{"compound": "CuMgS2O8", "space_group": "P21/c", "method": "ML-r²SCAN", "zero point energy [meV/atom]": 95}